Output of a DFT surrogate for possibly hypothetical materials

hexagonal Zr₂BeV₁₆BN₃ (P-6m2) by ML-r2SCAN → maximum phonon wavenumber 637 cm⁻¹
rhombohedral YNiB₂ (R-3m) by ML-r2SCAN → maximum phonon wavenumber 842 cm⁻¹
CaAmO(BO3) (Pnma) by ML-r2SCAN → maximum phonon wavenumber 1349 cm⁻¹
KBiTi2O6 (Amm2) by ML-r2SCAN → maximum phonon wavenumber 925 cm⁻¹